Estimated by a model fitted to DFT

Within estimated HSE06, the nearest-neighbour pair of Te at a site normally held by O and Lu substituting for Hf in monoclinic HfO2 (P21/c) is found to have a stabilization energy of the pair in Lu_Hf(-1) + Te_O(+6) → Lu_Hf–Te_O(+5) of 1.78 eV.
Within estimated HSE06, a sodium atom at an interstitial site next to an extra, interstitial sodium atom in C (Fd-3m) is found to have an energy released by the reaction Na_i(+1) + Na_i(+1) → Na_i–Na_i(+2) of -0.9 eV.
A nearest-neighbor pair of C in place of one P atom and an As_In substitution in zinc-blende InP (F-43m) was studied in ML-predicted HSE06, where its association energy for As_In(+2) + C_P(-1) → As_In–C_P(+1) equals 0.93 eV.
Within ML-predicted HSE06, a complex of an extra, interstitial H atom and a Li_i interstitial in Si-I is found to have a binding energy at E_F = mid-gap of 0.64 eV.
Within ML-HSE06, the I_O substitutional defect in the first coordination shell of Zr occupying one Si site in α-quartz SiO2 is found to have a binding energy (attraction positive) for I_O(+1) + Zr_Si(0) → I_O–Zr_Si(+1) of 0.71 eV.
Tin in place of one zirconium atom beside carbon on the oxygen site in monoclinic ZrO2 (P21/c) was studied in ML-predicted HSE06, where its binding energy of the -2 complex equals 0.89 eV.
Within ML-HSE06, the first-neighbour pair formed by Ag substituting for In and S substituting for O in bixbyite In2O3 is found to have a pair binding energy at total charge -2 of 0.74 eV.
Within ML-HSE06, a Ti atom occupying a Ga site next to an extra, interstitial As atom in zinc-blende GaAs is found to have a binding energy for Ti_Ga(+1) + As_i(+1) → Ti_Ga–As_i(+2) of 0.15 eV.
Within estimated HSE06, a complex of Sc substituting for Al and the Be-on-Al substitution at nearest-neighbour separation in wurtzite AlN (P63mc) is found to have an energy released by the reaction Be_Al(0) + Sc_Al(0) → Be_Al–Sc_Al(0) of 0.12 eV.
In at a Zn site paired with Mn replacing a Zn atom in zinc-blende ZnSe (F-43m) was studied in estimated HSE06, where its stabilization energy of the pair in In_Zn(+1) + Mn_Zn(-1) → In_Zn–Mn_Zn(0) equals 0.48 eV.
Within ML-predicted HSE06, Mn on Si's site next to Na on Si's site in β-Si3N4 is found to have a complex binding energy with E_F at the conduction band's bottom of -2.29 eV.
A complex of Cd at a Ga site and Fe on the Ga site in β-Ga2O3 was studied in surrogate HSE06, where its binding energy (positive if they attract) (Cd_Ga(+1) + Fe_Ga(+1) → Cd_Ga–Fe_Ga(+2)) equals 0.08 eV.
Within estimated HSE06, Be at an interstitial site and a single K interstitial on neighbouring sites in germanium is found to have a binding energy (positive if they attract) (Fermi level at the valence band's top) of -0.31 eV.
Within surrogate HSE06, a complex of Br on the Si site and Ti on the Si site in 4H-SiC (P63mc) is found to have a binding energy (attraction positive) for Br_Si(+3) + Ti_Si(0) → Br_Si–Ti_Si(+3) of 0.07 eV.
A nearest-neighbor pair of interstitial chlorine and a vacancy on the oxygen site in wurtzite BeO (P63mc) was studied in ML-estimated HSE06, where its reaction energy gain for v_O(0) + Cl_i(0) → v_O–Cl_i(0) equals 2.65 eV.
F on O's site next to interstitial Cu in rutile GeO2 was studied in ML-predicted HSE06, where its complex binding energy for total charge +3 equals -0.7 eV.